# Neural-network predictions for possibly hypothetical materials

C2RhMo (1 1 0) in F-43m / ML-RPBE / E_ads of OH (RPBE) -0.46 eV
Sc2HfN3 (1 0 2) in I4/mmm / an ML model of the study of adsorption in HSE06 (starting from r2SCAN's structures) / HSE06 adsorption energy of O -0.30 eV